Properties predicted by machine learning for possibly hypothetical materials:

ML-DFT (r2SCAN) run on a-ZrO2 with an AlHf metal gate, with 4.5 interfacial O atoms per nm² (remark: a learned potential made the glass; this method failed a lab check) finished: effective work function = 3.6 eV
ML-DFT (r2SCAN) run on film of Hf5Ga3 on BP(110) finished: γ_int = 0.6 J/m²
ML-hybrid DFT (HSE06) run on CuScTe2 (P3m1) finished: estimated band gap = 0.8 eV
ML-r2SCAN+rVV10 run on amorphous Al28.9Sc9.2Si2O56.8N3 (remark: a learned potential made the glass) finished: ρ = 3.3 g/cm3